amorphous Sr72Si28 oxynitride with 25% N
functional: ML-HSE06
remark: a learned potential made the glass
predicted electronic gap counting tail states: 2.95 eV

Zn7Y6TbKSe18 [P-6m2], Tb vacancy (V_Tb), under the most favorable growth conditions for the defect
functional: ML-r²SCAN+rVV10 with HSE06 band edges
remark: further charges may be stable
formation energy (E_F = E_g/2): 1.88 eV